| crystal | space group | method | room-temperature resistivity [uOhm cm] |
|---|---|---|---|
| CoPd5 | P-62m | ML-DFT (PBEsol) | 7.9 |
| TiCr₃Ga₂C₂ | P3m1, trigonal | ML-r2SCAN meta-GGA | 55 |
| Ti₁₉Re₃Mo₂N₁₆ | P4̄m2, tetragonal | ML-r2SCAN meta-GGA | 36.1 |
| Ca₂Pd₂Al | Fdd2, orthorhombic | ML-r2SCAN meta-GGA | 45.8 |
| Sr₄Cd₃Tl | C2, monoclinic | ML-DFT (PBEsol) | 62 |
| Hf₃ZrNb₈ | R3m, rhombohedral | ML-r2SCAN meta-GGA | 94 |
| CrB₄ | P4/mbm, tetragonal | ML-r2SCAN meta-GGA | 17.4 |
| TiGa₃ | Pm3̄m, cubic | ML-r2SCAN meta-GGA | 17.2 |
| SmAg2Si2 | I4/mmm | ML-r2SCAN meta-GGA | 12.0 |
| CuSc2S4 | Fd-3m | ML-r2SCAN meta-GGA | 58 |
| Pa₄N₅ | I4/m, tetragonal | ML-DFT (PBEsol) | 43.9 |
| Li₂Cd₅ | C2/c, monoclinic | ML-PBEsol with spin–orbit coupling | 11.7 |
| Hf₃MoFe₂ | Cmmm, orthorhombic | ML-r2SCAN meta-GGA | 23.3 |
| SrNi₂ | Immm, orthorhombic | ML-PBEsol with spin–orbit coupling | 18.2 |
| KThCu₂P₂ | P3̄m1, trigonal | ML-r2SCAN meta-GGA | 48 |
| MnGe₄ | I4/m, tetragonal | ML-DFT (PBEsol) | 49 |
| Lu₂BC₂ | I4/mmm, tetragonal | ML-r2SCAN meta-GGA | 21.7 |
| Ta₂AlN | P6₃/mmc, hexagonal | ML-PBEsol with spin–orbit coupling | 20.9 |
| ErAl | Pm3̄m, cubic | ML-r2SCAN meta-GGA | 19.3 |
| Ti₃Ta₃Sn₂ | R32, rhombohedral | ML-r2SCAN meta-GGA | 138 |
| TiCu₂Bi | F4̄3m, cubic | ML-r2SCAN meta-GGA | 54 |
| BaPdGa₃ | I4mm, tetragonal | ML-PBEsol with spin–orbit coupling | 27.3 |
| Zr₄Al₃ | P6/mmm, hexagonal | ML-r2SCAN meta-GGA | 21.2 |
| La₂Ni₂Ga | Immm, orthorhombic | ML-r2SCAN meta-GGA | 81 |
| Li₃Ag₃As₂Se₈ | P3̄1m, trigonal | ML-r2SCAN meta-GGA | 91 |
| MgTi₂V₂N₃ | P3̄, trigonal | ML-DFT (PBEsol) | 53 |
| SrZn₃ | P2₁, monoclinic | ML-DFT (PBEsol) | 47 |
| PdAu₂Sn₂ | Cm, monoclinic | ML-r2SCAN meta-GGA | 17.4 |
| MnVCr₆N₄ | P6̄, hexagonal | ML-r2SCAN meta-GGA | 63 |
| Hf2Ti4NbN6 | P4mm | ML-r2SCAN meta-GGA | 31.9 |
| Ti₁₅Al₃In₁₁Sn₇ | Pmm2, orthorhombic | ML-r2SCAN meta-GGA | 56 |
| YScPd2 | C2/m | ML-r2SCAN meta-GGA | 23.8 |